A machine-learned model estimated all of the following values to approximate the stated functional; they are not calculations or measurements. Some random noise has been added.

Density functional theory with ML-predicted r²SCAN puts the segregation energy (best interface site versus semiconductor bulk, negative values favour pile-up) for a substitutional Se atom placed at the Rh₂Ge (Co2Si type)-on-Si(100) interface (remark: an idealized interface) at about -1.9 eV.
Here the segregation energy (final minus initial energy as the dopant leaves the semiconductor interior for the best interface site) for Au on Si(100) with one H atom in an interstitial position at the interface (remark: an idealized interface) is given by ML-predicted r²SCAN as about 0.1 eV.
Method: ML-predicted r²SCAN; property: interface segregation energy (referenced to the dopant inside the semiconductor, negative if the best interface site attracts it); structure: the W interstitial sitting between the TiN (rock salt) film and the Si(111) surface (remark: an idealized interface); value: -2.5 eV.
Method: ML-predicted r²SCAN; property: bulk-to-interface transfer energy (dopant energy at the best interface site minus that in the semiconductor); structure: the Pt₂Ge/Ge(111) interface with an interstitial Zr atom (remark: an idealized interface); value: -3.55 eV.
According to ML-predicted r²SCAN, the dopant segregation energy (best interface site relative to the semiconductor interior, negative if the interface is preferred) for an interface between Zr₂Cu and Si(100) containing Li at an interstitial site (remark: an idealized interface) equals about -0.5 eV.
If you need the interface segregation energy (lowest-energy interface site minus semiconductor bulk site) for W at an interstitial site at the plane of contact between ReSi and Si(111) (remark: an idealized interface), ML-predicted r²SCAN gives about -1.9 eV.
